Surrogate-model predictions

## P42/mnm TaO2(100) on P6/mmm SrPd5(10-10)
estimated r2SCAN+rVV10 results
work of separation: 1.2 J/m²

## cubic YP(100)/tetragonal MgSiAs2(110) interface
estimated r2SCAN+rVV10 results
remark: this method failed a lab check: work of separation
work of separation: 0.9 J/m²

## Ni(001) on GeO2(0001) (quartz structure)
estimated r2SCAN+rVV10 results
remark: this method failed a lab check: a work of adhesion's change between two substrates
work of separation: 0.6 J/m²

## Mg(0001)/SiC(10−10) (4H structure) interface
estimated r2SCAN+rVV10 results
remark: this method failed its lab check
work of separation: 2.4 J/m²

## Os(0001) on BaWO4(001) (scheelite structure)
estimated r2SCAN+rVV10 results
remark: this method failed a lab check: a work of adhesion's change between two substrates
work of separation: 0.9 J/m²

## fcc Al(100)/orthorhombic AlInN2(010) [wurtzite (10-10)] interface
estimated r2SCAN+rVV10 results
remark: this method failed a lab check: work of separation
work of separation: 2.3 J/m²

## body-centered tetragonal In(001)/monoclinic CuNbO3(110) interface
estimated r2SCAN+rVV10 results
remark: this method failed a lab check: work of separation
work of separation: 0.6 J/m²

## fcc Au(110)/cubic CsPbCl3(100) interface
estimated r2SCAN+rVV10 results
remark: this method failed a lab check: work of separation
work of separation: 0.7 J/m²

## fcc Th(100)/monoclinic Y2Si2O7(110) interface
estimated r2SCAN+rVV10 results
remark: this method failed a lab check: work of separation
work of separation: 1.1 J/m²

## L12 HfIr3(111)/tetragonal NbPd3(001) interface
estimated r2SCAN+rVV10 results
work of separation: 5.5 J/m²

## cubic LiBr(100)/cubic CdF2(111) interface
estimated r2SCAN+rVV10 results
work of separation: 0.4 J/m²

## I41/amd WB(001) on Pmmn Cu3Sn(100)
estimated r2SCAN+rVV10 results
work of separation: 2.9 J/m²

## fcc Ag(100)/cubic Si(100) interface
estimated r2SCAN+rVV10 results
remark: this method failed a lab check: work of separation
work of separation: 2 J/m²

## tetragonal MoO2(001)/cubic Mo3Ga(100) interface
estimated r2SCAN+rVV10 results
work of separation: 3.4 J/m²

## hexagonal Tc(0001)/trigonal Ti3O(0001) interface
estimated r2SCAN+rVV10 results
work of separation: 5.3 J/m²

## cubic VH2(110)/hexagonal ZrB2(10-11) interface
estimated r2SCAN+rVV10 results
work of separation: 3.3 J/m²

## Cr(110)/Sc-terminated ScB2(11−21) (aluminium diboride type) interface
estimated r2SCAN+rVV10 results
remark: this method has passed no lab check, and failed one on pairs that react
work of separation: 2.7 J/m²

## cubic MgAu(110)/cubic V3Ge(110) interface
estimated r2SCAN+rVV10 results
work of separation: 3 J/m²

## C15 MgCu2(111)/antiperovskite Ti3AlN(100) interface
estimated r2SCAN+rVV10 results
work of separation: 3.1 J/m²

## C15 LuIr2(110)/bcc Ta(110) interface
estimated r2SCAN+rVV10 results
work of separation: 5.3 J/m²

## tetragonal Ti2N(210)/rhombohedral Ga2O3(01-12) interface
estimated r2SCAN+rVV10 results
remark: this method failed a lab check: work of separation
work of separation: 3.2 J/m²

## orthorhombic Cr3C2(101)/rhombohedral CuAlO2(11-20) interface
estimated r2SCAN+rVV10 results
remark: this method failed a lab check: work of separation
work of separation: 1.9 J/m²

## hexagonal Be(0001)/cubic ZrN(100) interface
estimated r2SCAN+rVV10 results
work of separation: 2.2 J/m²

## P4/mmm NbRu(101) on Fm-3m LuN(100)
estimated r2SCAN+rVV10 results
remark: this method failed a lab check: work of separation
work of separation: 2.3 J/m²

## Cu(001) on Ca-ended CaTiO3(010) (orthorhombic perovskite structure)
estimated r2SCAN+rVV10 results
remark: this method failed a lab check: a work of adhesion's change between two substrates
work of separation: 0.9 J/m²

## trigonal Ag2F(10-10)/trigonal Ag2BaS2(0001) interface
estimated r2SCAN+rVV10 results
remark: this method failed a lab check: work of separation
work of separation: 1 J/m²

## Fm-3m Ag(111) on P42/mnm MnO2(100)
estimated r2SCAN+rVV10 results
remark: this method failed a lab check: work of separation
work of separation: 1.2 J/m²

## cubic ScS(100)/orthorhombic Rh2O3(100) interface
estimated r2SCAN+rVV10 results
remark: this method failed a lab check: work of separation
work of separation: 3.1 J/m²

## P63/mmc InSe(0001) on P-31m CaSb2O6(10-11)
estimated r2SCAN+rVV10 results
work of separation: 0.3 J/m²

## cubic NbO(100)/bcc Na(111) interface
estimated r2SCAN+rVV10 results
work of separation: 1.3 J/m²

## cubic TiN(100)/tetragonal Cu2HgSiTe4(001) interface
estimated r2SCAN+rVV10 results
remark: this method failed a lab check: work of separation
work of separation: 1 J/m²

## tetragonal NbTe4(100)/WC-type MoP(0001) interface
estimated r2SCAN+rVV10 results
work of separation: 2.5 J/m²